Machine-learning estimates (not simulated directly):

Calculations on bilayer Nb2CuS4 with ML-r²SCAN+rVV10 (remark: this method failed a lab check) yield an interfacial work of separation of 0.404 J m-2.

Calculations on a neutral N vacancy in GdSi3N4 [Pm-3m] (N-rich) with ML-DFT (r2SCAN) yield an energy of formation of 2.19 eV.

With ML-r²SCAN with HSE06 band edges, we obtain for hydrogen in an interstitial position ($\mathrm{H_{i}}$) in indium gallium phosphide (InGaP$_{2}$) [R3m] (under the most favorable growth conditions for the defect) (remark: further charges may be stable) a ΔH$_{f}$ (E$_{F}$ = E$_{VBM}$ + E$_{g}$/2) of 1.69 eV.

With ML-r²SCAN+rVV10, we obtain for double-layer AgEr(OH)$_{4}$ (remark: this method failed a lab check) an interfacial work of separation of 0.615 J m-2.

With ML-r²SCAN+rVV10, we obtain for MnGe$_{2}$Se$_{5}$ [R3m] a ΔH$_{f}$ of -0.37 eV atom⁻¹.

Calculations on BaNb$_{8}$GaAg$_{2}$O$_{14}$ [Amm2] with ML-DFT (r2SCAN) yield a bulk modulus B$_{0}$ of 178 GPa.

With ML-DFT (r2SCAN), we obtain for FrAlO2 [Fd-3m] a m$_{h}$* of 2.19 m_0.

With ML-DFT (r2SCAN), we obtain for cerium hafnium nitride (CeHf$_{2}$N$_{4}$) [Cmcm] an orientation-averaged linear expansion coefficient α(300 K) of 7.5 ppm/K.

Calculations on the KNb$_{0.5}$Ta$_{0.5}$O$_{3}$–NaTaO$_{3}$ heterointerface, (001) orientation, at the in-plane lattice constant of Ba$_{0.5}$Ca$_{0.5}$SnO$_{3}$ with an ML model of a dielectric-dependent hybrid + SOC (remark: this method failed a lab check) yield a VBO (KTa$_{0.5}$Nb$_{0.5}$O$_{3}$ − NaTaO$_{3}$) of 0.13 eV.

With ML-HSE06 + SOC, we obtain for the Al$_{0.0625}$In$_{0.9375}$P–GaP heterointerface, (001) orientation, at the in-plane lattice constant of GaSb (remark: this method failed a lab check) a CBO (GaP − In$_{0.9375}$Al$_{0.0625}$P) of -0.18 eV.

Calculations on amorphous Si0.9P0.1O2.05 on InAs with ML-r²SCAN with hybrid band edges (remark: a learned potential made the glass; this method failed a lab check) yield a conduction-band offset ΔE$_{c}$ (Si$_{0.9}$P$_{0.1}$O$_{2.05}$ relative to InAs) of 5.10 eV.

Calculations on In0.8125Al0.1875As/In0.1875Al0.8125As0.4375Sb0.5625 on InP(001) with ML-HSE06 + SOC (remark: this method failed a lab check) yield a VBO (In$_{0.8125}$Al$_{0.1875}$As − In$_{0.1875}$Al$_{0.8125}$As$_{0.4375}$Sb$_{0.5625}$) of -0.22 eV.

With ML-r²SCAN+rVV10, we obtain for calcium tantalum nitride (Ca$_{4}$Ta$_{2}$N$_{7}$) [C2/m] a bulk modulus B$_{0}$ of 99 GPa.

Calculations on the YPt$_{2}$/CdSe(000$\bar{1}$) metal-semiconductor junction with ML-DFT (r2SCAN) yield an interface energy per unit area of -0.08 J m-2.

Calculations on sodium indium telluride (NaInTe$_{2}$) [I$\bar{4}$2d] with ML-r²SCAN+rVV10 yield a directionally averaged lattice thermal conductivity κ$_{l}$ at 300 K for a monoisotopic composition (Peierls–Boltzmann equation, r2SCAN) of 0.77 W m-1 K-1.

With ML-HSE06 + SOC, we obtain for the ZnO–Ga$_{0.8125}$In$_{0.1875}$N heterointerface, (0001) orientation, at the in-plane lattice constant of ZnO (remark: this method failed a lab check) a CBO (In$_{0.1875}$Ga$_{0.8125}$N − ZnO) of -0.19 eV.